{"formula": "HfNi₂Si₂–Si(110) interface", "xc": "ML-r²SCAN with HSE06 band edges", "remark": "this method failed a lab check", "Schottky barrier to the conduction band [eV]": 0.51}
{"formula": "IrSn₂–3C-SiC(001) interface", "xc": "ML-r²SCAN with HSE06 band edges", "remark": "this method failed a lab check", "Schottky barrier to the conduction band [eV]": 0.75}
{"formula": "TaMoN–GaN(0001) interface", "xc": "ML-r²SCAN with HSE06 band edges", "remark": "this method failed a lab check", "Schottky barrier to the conduction band [eV]": 0.63}
{"formula": "NbN–GaN(0001̄) interface", "xc": "ML-r²SCAN with HSE06 band edges", "remark": "this method failed a lab check", "Schottky barrier to the conduction band [eV]": 0.85}
{"formula": "MoN–H-terminated diamond(001) interface", "xc": "ML-r²SCAN with HSE06 band edges", "remark": "this method failed a lab check", "Schottky barrier to the conduction band [eV]": 4.83}
{"formula": "MoN–Ge(111) interface", "xc": "ML-r²SCAN with HSE06 band edges", "remark": "this method failed a lab check", "Schottky barrier to the conduction band [eV]": 0.61}
{"formula": "LaZn₅–diamond(001) interface", "xc": "ML-r²SCAN with HSE06 band edges", "remark": "this method failed a lab check", "Schottky barrier to the conduction band [eV]": 4.39}
{"formula": "Mo₃Ga–SiGe(001) interface", "xc": "ML-r²SCAN with HSE06 band edges", "remark": "this method failed a lab check", "Schottky barrier to the conduction band [eV]": 0.63}
{"formula": "YRh–ZnSe(001) interface", "xc": "ML-r²SCAN with HSE06 band edges", "remark": "this method failed a lab check", "Schottky barrier to the conduction band [eV]": 0.55}
{"formula": "Ta2Si on SiGe(110)", "xc": "ML-r²SCAN with HSE06 band edges", "remark": "this method failed a lab check", "Schottky barrier to the conduction band [eV]": 0.59}
{"formula": "AgZn–Si(001) interface, with Zr segregated at the interface", "xc": "ML-r²SCAN with HSE06 band edges", "remark": "this method failed a lab check", "Schottky barrier to the conduction band [eV]": 0.44}
{"formula": "NbCrN–InGaAs₂(001) interface", "xc": "ML-r²SCAN with HSE06 band edges", "remark": "this method failed a lab check", "Schottky barrier to the conduction band [eV]": -0.16}